As₃₉Ge₉Sb₈Se₂₈Te₁₆ glass by ML-HSE (remark: a learned potential made the glass) => predicted gap without tail states 1.71 eV
La₀.₃₈Ca₀.₃₆Si₀.₂₆O₁.₄₅ glass by ML-HSE (remark: a learned potential made the glass) => predicted gap with tail states 5.14 eV
As₁₉Sb₁₀Se₇₁ glass by ML-r2SCAN+D3 (remark: a learned potential made the glass) => predicted gap without tail states 1.42 eV
Sb₅₇Se₃₃Si₁₀ glass by ML-HSE (remark: a learned potential made the glass) => predicted gap without tail states 1.42 eV
amorphous Si60Sr40 oxynitride with 40% N by ML-r²SCAN (remark: a learned potential made the glass) => predicted gap with tail states 3.06 eV
Ta₀.₃₆Al₀.₃₃Si₀.₃₁O₂.₀₁₅ glass by ML-r²SCAN (remark: a learned potential made the glass) => predicted gap with tail states 3.75 eV
amorphous Sc60Al20Y20 oxynitride with 11% N by ML-r²SCAN (remark: a learned potential made the glass) => predicted gap with tail states 3.33 eV
Ti₀.₅Al₀.₃₄Si₀.₁₆O₁.₈₃ glass by ML-r²SCAN (remark: a learned potential made the glass) => predicted gap with tail states 2.95 eV
Al₀.₄₅Si₀.₄₂La₀.₁₃O₁.₇₁ glass by ML-HSE (remark: a learned potential made the glass) => predicted gap with tail states 5.58 eV
Si₀.₈₂Sc₀.₁₈OxNy glass (N/(N+O) = 0.23) by ML-r²SCAN (remark: a learned potential made the glass) => predicted gap with tail states 3.36 eV
Si₀.₇₆Ta₀.₁₈Y₀.₀₆OxNy glass (N/(N+O) = 0.2) by ML-r²SCAN (remark: a learned potential made the glass) => predicted gap with tail states 2.78 eV
As₂₉Se₇₁ glass by ML-HSE (remark: a learned potential made the glass) => predicted gap without tail states 2.16 eV
amorphous Si71La17Ti12 oxynitride with 40% N by ML-r²SCAN (remark: a learned potential made the glass) => predicted gap with tail states 2.19 eV
Si₀.₈₄Al₀.₁₆OxNy glass (N/(N+O) = 0.29) by ML-HSE (remark: a learned potential made the glass) => predicted gap with tail states 4.87 eV
Ti₀.₅₉Ta₀.₂La₀.₁₉Si₀.₀₂O₂.₀₀₅ glass by ML-r²SCAN (remark: a learned potential made the glass) => predicted gap with tail states 3.13 eV
amorphous As15Ge11Si8Se41Te25 by ML-HSE (remark: a learned potential made the glass) => predicted gap without tail states 1.90 eV
Sr₀.₃₇Si₀.₂₃Al₀.₂₁Ta₀.₁₉O₁.₆₂ glass by ML-HSE (remark: a learned potential made the glass) => predicted gap with tail states 5.25 eV
Ge₂₁Sb₁₈Te₆₁ glass by ML-HSE (remark: a learned potential made the glass) => predicted gap without tail states 1.21 eV
Se₇₁Si₂₉ glass by ML-HSE (remark: a learned potential made the glass) => predicted gap without tail states 2.92 eV
As₁₂P₃₁S₃₈Sb₁₉ glass by ML-HSE (remark: a learned potential made the glass) => predicted gap without tail states 1.92 eV
Ge₁₁S₇₇Sb₆Te₆ glass by ML-HSE (remark: a learned potential made the glass) => predicted gap without tail states 2.49 eV
Ta₀.₄₇Si₀.₃₂Sc₀.₂₁OxNy glass (N/(N+O) = 0.26) by ML-r²SCAN (remark: a learned potential made the glass) => predicted gap with tail states 2.79 eV
Al₀.₅₉Si₀.₃₅Mg₀.₀₆O₁.₆₄₅ glass by ML-HSE (remark: a learned potential made the glass) => predicted gap with tail states 5.48 eV
Si₀.₂₇Al₀.₂₇Y₀.₂₅Ti₀.₂₁O₁.₇₄ glass by ML-r²SCAN (remark: a learned potential made the glass) => predicted gap with tail states 3.39 eV
Se₅₁Si₃₅Te₁₄ glass by ML-HSE (remark: a learned potential made the glass) => predicted gap without tail states 2.59 eV
Si₀.₇₇Al₀.₁₇Ti₀.₀₆O₁.₉₁₅ glass by ML-HSE (remark: a learned potential made the glass) => predicted gap with tail states 4.85 eV
Si₀.₇₇Ti₀.₁₇Sc₀.₀₆OxNy glass (N/(N+O) = 0.1) by ML-r²SCAN (remark: a learned potential made the glass) => predicted gap with tail states 2.58 eV
Ga₁₂Se₆₈Te₂₀ glass by ML-HSE (remark: a learned potential made the glass) => predicted gap without tail states 1.59 eV
Si₀.₈₃Y₀.₁₂La₀.₀₅OxNy glass (N/(N+O) = 0.36) by ML-HSE (remark: a learned potential made the glass) => predicted gap with tail states 4.50 eV
As₁₇Ge₂₀S₆₃ glass by ML-HSE (remark: a learned potential made the glass) => predicted gap without tail states 2.96 eV
Al₀.₆₃Si₀.₃₇OxNy glass (N/(N+O) = 0.3) by ML-HSE (remark: a learned potential made the glass) => predicted gap with tail states 4.32 eV
As₆Ge₁₇Sb₉Se₄₈Te₂₀ glass by ML-HSE (remark: a learned potential made the glass) => predicted gap without tail states 1.88 eV